triclinic SrCdP2O7 [P-1], temp. 300 K by ML-DFT (r2SCAN) => median vg (heat carriers) 2.42 km s⁻¹
orthorhombic Cu2Ga2O5 [Ima2], temp. 300 K by ML-DFT (r2SCAN) => median vg (heat carriers) 3.15 km s⁻¹
monoclinic ErMoO4F [P21/c], temp. 300 K by ML-DFT (r2SCAN) => median vg (heat carriers) 2.42 km s⁻¹
cubic Ba2CoSbO6 [Fm-3m], temp. 300 K by ML-r2SCAN+U => median vg (heat carriers) 3.12 km s⁻¹
rhombohedral MgAu3(SO4)6 [R3], temp. 300 K by ML-DFT (r2SCAN) => median vg (heat carriers) 2.00 km s⁻¹
Ba2CuO2S [P4/mmm], at 300 K by ML-DFT (r2SCAN) => median vg (heat carriers) 2.42 km s⁻¹
monoclinic Ca3Ti3In2Bi4O18 [P21], temp. 300 K by ML-DFT (r2SCAN) => median vg (heat carriers) 2.18 km s⁻¹
SrTaF7 [P21/m], at 300 K by ML-DFT (r2SCAN) => median vg (heat carriers) 1.96 km s⁻¹
monoclinic MnV3Cl8 [Pm], temp. 300 K by ML-r2SCAN+U+rVV10 => median vg (heat carriers) 2.23 km s⁻¹
Ac2NBr2Cl [Ibam], at 300 K by ML-r2SCAN+rVV10 => median vg (heat carriers) 1.77 km s⁻¹
orthorhombic Mg8Ge4SbAs3N16 [Imm2], temp. 300 K by ML-DFT (r2SCAN) => median vg (heat carriers) 3.84 km s⁻¹
PtPTe [Pbca], at 300 K by ML-DFT (r2SCAN) => median vg (heat carriers) 1.92 km s⁻¹
trigonal Rb2LiMgH6 [P-3m1], temp. 300 K by ML-DFT (r2SCAN) => median vg (heat carriers) 2.24 km s⁻¹
hexagonal Sr3MnTi2O9 [P63mc], temp. 300 K by ML-r2SCAN+U => median vg (heat carriers) 3.49 km s⁻¹
Ca15Lu7Nb2Ru7O46 [P1], at 300 K by ML-DFT (r2SCAN) => median vg (heat carriers) 3.21 km s⁻¹
Cd6GeO8 [Fm-3m], at 300 K by ML-DFT (r2SCAN) => median vg (heat carriers) 2.62 km s⁻¹
orthorhombic AgAlO2 [Pmn21], temp. 300 K by ML-r2SCAN+rVV10 => median vg (heat carriers) 3.66 km s⁻¹
rhombohedral Sr3GdInO6 [R-3c], temp. 300 K by ML-DFT (r2SCAN) => median vg (heat carriers) 2.81 km s⁻¹
LaGaZrO5 [C2/c], at 300 K by ML-DFT (r2SCAN) => median vg (heat carriers) 2.78 km s⁻¹
monoclinic Ga4SiO8 [C2/m], temp. 300 K by ML-DFT (r2SCAN) => median vg (heat carriers) 3.78 km s⁻¹
orthorhombic SrLu2O4 [Cmc21], temp. 300 K by ML-DFT (r2SCAN) => median vg (heat carriers) 2.54 km s⁻¹
orthorhombic MgCaTe2 [Pmn21], temp. 300 K by ML-r2SCAN+rVV10 => median vg (heat carriers) 1.72 km s⁻¹
Pd2Ga2O7 [C2/m], at 300 K by ML-DFT (r2SCAN) => median vg (heat carriers) 3.33 km s⁻¹
monoclinic Sr2Hg4SCl2O3 [C2/m], temp. 300 K by ML-r2SCAN+rVV10 => median vg (heat carriers) 1.44 km s⁻¹